Estimated by a model fitted to DFT

{"formula": "ferroelectric orthorhombic HfO2", "case": "Ca-on-Hf substitution directly beside the La-on-Hf substitution", "xc": "ML-predicted HSE06", "remark": "shallow levels aren't counted", "thermodynamic charge transition level (+1/0) from the valence band [eV]": 0.65}
{"formula": "4H-SiC", "sg": "P63mc", "case": "1NN complex of an extra Cr atom between lattice sites with one Si atom in place of a host C atom", "xc": "ML-HSE06", "remark": "shallow levels aren't counted", "transition level above valence band (+2/+1) [eV]": 1.41}
{"formula": "C", "sg": "Fd-3m", "case": "complex of substitutional gallium on the carbon sublattice and substitutional silicon on the carbon sublattice", "xc": "ML-predicted HSE06", "remark": "shallow levels aren't counted", "(+1/0) level measured from the valence band maximum [eV]": 2.24}
{"formula": "quartz (SiO2)", "sg": "P3221", "case": "Sn on Si's site next to a vacancy of Si", "xc": "ML-HSE06", "remark": "shallow levels aren't counted", "transition level for +1/0 relative to the VBM [eV]": 1.02}
{"formula": "β-Ga2O3", "sg": "C2/m", "case": "complex of interstitial fluorine and a F_i interstitial", "xc": "ML-predicted HSE06", "remark": "shallow levels aren't counted", "transition level above valence band (-1/-2) [eV]": 1.81}